Surrogate-model predictions for real and hypothetical materials

compound, method, remark, result
Si0.125Ge0.875/AlP on AlP(001), ML-HSE06+SOC, this method failed a lab check, barrier height for holes going from Si₀.₁₂₅Ge₀.₈₇₅ to AlP 1.8 eV
Sn/MgS0.875Te0.125 on GaAs(001), ML-HSE06+SOC, this method failed a lab check, barrier height for holes going from Sn to MgS₀.₈₇₅Te₀.₁₂₅ 2.1 eV
"CdTe₀.₃₇₅S₀.₆₂₅/Al₀.₆₈₇₅Ga₀.₃₁₂₅As₀.₇₅Sb₀.₂₅, coherently strained to (001)-oriented GaAs", ML-HSE06+SOC, this method failed a lab check, barrier height for holes going from CdS₀.₆₂₅Te₀.₃₇₅ to Al₀.₆₈₇₅Ga₀.₃₁₂₅As₀.₇₅Sb₀.₂₅ -0.4 eV
"InAs/MgTe₀.₆₈₇₅S₀.₃₁₂₅, coherently strained to (001)-oriented In₀.₃₇₅Al₀.₆₂₅As", ML-HSE06+SOC, this method failed a lab check, barrier height for holes going from InAs to MgS₀.₃₁₂₅Te₀.₆₈₇₅ 0.7 eV
Zn0.3125Cd0.6875S/Si0.59375Ge0.40625 on Si0.5Ge0.5(001), ML-HSE06+SOC, this method failed a lab check, barrier height for holes going from Zn₀.₃₁₂₅Cd₀.₆₈₇₅S to Si₀.₅₉₃₇₅Ge₀.₄₀₆₂₅ -1.4 eV
"Ga₀.₂₅Al₀.₇₅N/Zn₀.₇₅Mg₀.₂₅O, coherently strained to (0001)-oriented GaN", ML-HSE06+SOC, this method failed a lab check, barrier height for holes going from Al₀.₇₅Ga₀.₂₅N to Mg₀.₂₅Zn₀.₇₅O -0.3 eV
"Ga₀.₅Al₀.₅As/In₀.₁₂₅Al₀.₅₆₂₅Ga₀.₃₁₂₅As₀.₆₂₅P₀.₃₇₅, coherently strained to (001)-oriented In₀.₅₅Ga₀.₄₅As", ML-HSE06+SOC, this method failed a lab check, barrier height for holes going from Al₀.₅Ga₀.₅As to In₀.₁₂₅Al₀.₅₆₂₅Ga₀.₃₁₂₅As₀.₆₂₅P₀.₃₇₅ 0.1 eV
"GaSb₀.₃₇₅As₀.₆₂₅/GaAs, coherently strained to (001)-oriented InP", ML-HSE06+SOC, this method failed a lab check, barrier height for holes going from GaAs₀.₆₂₅Sb₀.₃₇₅ to GaAs 0.2 eV
"InSb/Mg₀.₇₅Cd₀.₂₅Te, coherently strained to (001)-oriented CdSe₀.₇₅Te₀.₂₅", ML-HSE06+SOC, this method failed a lab check, barrier height for holes going from InSb to Cd₀.₂₅Mg₀.₇₅Te 1.4 eV
"Sn₀.₀₃₁₂₅Ge₀.₉₆₈₇₅/Cd₀.₁₈₇₅Zn₀.₈₁₂₅S, coherently strained to (110)-oriented Al₀.₁₈₇₅Ga₀.₈₁₂₅As", ML-HSE06+SOC, this method failed a lab check, barrier height for holes going from Ge₀.₉₆₈₇₅Sn₀.₀₃₁₂₅ to Zn₀.₈₁₂₅Cd₀.₁₈₇₅S 2.1 eV
In0.3125Ga0.6875As/Hg0.3125Zn0.6875Se on GaAs(001), ML-HSE06+SOC, this method failed a lab check, barrier height for holes going from In₀.₃₁₂₅Ga₀.₆₈₇₅As to Hg₀.₃₁₂₅Zn₀.₆₈₇₅Se 0.6 eV
"In₀.₃₇₅Al₀.₆₂₅As₀.₆₂₅Sb₀.₃₇₅/In₀.₂₅Al₀.₃₇₅Ga₀.₃₇₅As₀.₁₈₇₅Sb₀.₈₁₂₅, coherently strained to (001)-oriented AlSb", ML-HSE06+SOC, this method failed a lab check, barrier height for holes going from In₀.₃₇₅Al₀.₆₂₅As₀.₆₂₅Sb₀.₃₇₅ to In₀.₂₅Al₀.₃₇₅Ga₀.₃₇₅As₀.₁₈₇₅Sb₀.₈₁₂₅ -0.3 eV
AlSb/In0.3125Ga0.6875As0.1875Sb0.8125 on InP(001), ML-HSE06+SOC, this method failed a lab check, barrier height for holes going from AlSb to In₀.₃₁₂₅Ga₀.₆₈₇₅As₀.₁₈₇₅Sb₀.₈₁₂₅ -0.4 eV
Zn0.1875Cd0.8125Se/InAs on InP(110), ML-HSE06+SOC, this method failed a lab check, barrier height for holes going from Zn₀.₁₈₇₅Cd₀.₈₁₂₅Se to InAs -0.9 eV
"In₀.₃₁₂₅Ga₀.₆₈₇₅As₀.₅P₀.₅/Zn₀.₄₃₇₅Cd₀.₁₈₇₅Mg₀.₃₇₅S, coherently strained to (001)-oriented GaAs", ML-HSE06+SOC, this method failed a lab check, barrier height for holes going from In₀.₃₁₂₅Ga₀.₆₈₇₅As₀.₅P₀.₅ to Zn₀.₄₃₇₅Cd₀.₁₈₇₅Mg₀.₃₇₅S 1.6 eV
In0.75Al0.25As0.125Sb0.875/Hg0.5625Mg0.4375Te on In0.75Al0.25Sb(110), ML-HSE06+SOC, this method failed a lab check, barrier height for holes going from In₀.₇₅Al₀.₂₅As₀.₁₂₅Sb₀.₈₇₅ to Hg₀.₅₆₂₅Mg₀.₄₃₇₅Te 0.5 eV
"Al₀.₅In₀.₅As/AlSb₀.₈₁₂₅As₀.₁₈₇₅, coherently strained to (001)-oriented InP", ML-HSE06+SOC, this method failed a lab check, barrier height for holes going from In₀.₅Al₀.₅As to AlAs₀.₁₈₇₅Sb₀.₈₁₂₅ -0.6 eV
"Ga₀.₅In₀.₅Sb/Al₀.₅In₀.₅As, coherently strained to (110)-oriented In₀.₄₂₅Ga₀.₅₇₅As", ML-HSE06+SOC, this method failed a lab check, barrier height for holes going from In₀.₅Ga₀.₅Sb to In₀.₅Al₀.₅As 1.4 eV
"Ga₀.₁₂₅In₀.₈₇₅As/GaAs, coherently strained to (001)-oriented GaAs₀.₃₁₂₅P₀.₆₈₇₅", ML-HSE06+SOC, this method failed a lab check, barrier height for holes going from In₀.₈₇₅Ga₀.₁₂₅As to GaAs 0.3 eV
In0.4375Al0.5625As/In0.3125Al0.5Ga0.1875P on GaAs0.8125P0.1875(001), ML-HSE06+SOC, this method failed a lab check, barrier height for holes going from In₀.₄₃₇₅Al₀.₅₆₂₅As to In₀.₃₁₂₅Al₀.₅Ga₀.₁₈₇₅P 0.6 eV
In0.375Ga0.625As0.8125P0.1875/In0.4375Al0.0625Ga0.5As on InP(001), ML-HSE06+SOC, this method failed a lab check, barrier height for holes going from In₀.₃₇₅Ga₀.₆₂₅As₀.₈₁₂₅P₀.₁₈₇₅ to In₀.₄₃₇₅Al₀.₀₆₂₅Ga₀.₅As 0.0 eV
InP/Al0.6875Ga0.3125Sb on In0.5Al0.5As(001), ML-HSE06+SOC, this method failed a lab check, barrier height for holes going from InP to Al₀.₆₈₇₅Ga₀.₃₁₂₅Sb -1.0 eV
"Ge₀.₁₅₆₂₅Si₀.₈₄₃₇₅/Al₀.₃₇₅Ga₀.₆₂₅As₀.₉₃₇₅P₀.₀₆₂₅, coherently strained to (001)-oriented Si", ML-HSE06+SOC, this method failed a lab check, barrier height for holes going from Si₀.₈₄₃₇₅Ge₀.₁₅₆₂₅ to Al₀.₃₇₅Ga₀.₆₂₅As₀.₉₃₇₅P₀.₀₆₂₅ -0.1 eV
"InP/GaSb₀.₅As₀.₅, coherently strained to (110)-oriented InP", ML-HSE06+SOC, this method failed a lab check, barrier height for holes going from InP to GaAs₀.₅Sb₀.₅ -0.8 eV
"GaSb₀.₈₁₂₅As₀.₁₈₇₅/Mg₀.₆₈₇₅Cd₀.₃₁₂₅Se, coherently strained to (001)-oriented AlSb", ML-HSE06+SOC, this method failed a lab check, barrier height for holes going from GaAs₀.₁₈₇₅Sb₀.₈₁₂₅ to Cd₀.₃₁₂₅Mg₀.₆₈₇₅Se 1.9 eV
"Ga₀.₃₇₅Al₀.₆₂₅As/In₀.₂₅Al₀.₇₅As₀.₃₇₅P₀.₆₂₅, coherently strained to (110)-oriented Ge", ML-HSE06+SOC, this method failed a lab check, barrier height for holes going from Al₀.₆₂₅Ga₀.₃₇₅As to In₀.₂₅Al₀.₇₅As₀.₃₇₅P₀.₆₂₅ 0.3 eV
"Ga₀.₄₃₇₅In₀.₅₆₂₅As/In₀.₁₈₇₅Al₀.₈₁₂₅As₀.₅Sb₀.₅, coherently strained to (001)-oriented InP", ML-HSE06+SOC, this method failed a lab check, barrier height for holes going from In₀.₅₆₂₅Ga₀.₄₃₇₅As to In₀.₁₈₇₅Al₀.₈₁₂₅As₀.₅Sb₀.₅ -0.1 eV
"Zn₀.₆₈₇₅Mg₀.₃₁₂₅Se₀.₀₆₂₅Te₀.₉₃₇₅/Cd₀.₈₁₂₅Hg₀.₁₈₇₅Se, coherently strained to (001)-oriented CdSe", ML-HSE06+SOC, this method failed a lab check, barrier height for holes going from Zn₀.₆₈₇₅Mg₀.₃₁₂₅Se₀.₀₆₂₅Te₀.₉₃₇₅ to Hg₀.₁₈₇₅Cd₀.₈₁₂₅Se 0.4 eV
"Ga₀.₈₇₅In₀.₁₂₅As/GaP, coherently strained to (110)-oriented GaAs", ML-HSE06+SOC, this method failed a lab check, barrier height for holes going from In₀.₁₂₅Ga₀.₈₇₅As to GaP 0.4 eV
"Ga₀.₄₃₇₅In₀.₅₆₂₅As/AlSb₀.₅₆₂₅As₀.₄₃₇₅, coherently strained to (001)-oriented In₀.₆₂₅Al₀.₃₇₅As", ML-HSE06+SOC, this method failed a lab check, barrier height for holes going from In₀.₅₆₂₅Ga₀.₄₃₇₅As to AlAs₀.₄₃₇₅Sb₀.₅₆₂₅ 0.0 eV
"AlAs/Al₀.₅₆₂₅In₀.₄₃₇₅As, coherently strained to (001)-oriented InP", ML-HSE06+SOC, this method failed a lab check, barrier height for holes going from AlAs to In₀.₄₃₇₅Al₀.₅₆₂₅As -0.1 eV
Zn0.4375Cd0.5625Se/AlAs0.5Sb0.5 on InP0.8125Sb0.1875(001), ML-HSE06+SOC, this method failed a lab check, barrier height for holes going from Zn₀.₄₃₇₅Cd₀.₅₆₂₅Se to AlAs₀.₅Sb₀.₅ -0.9 eV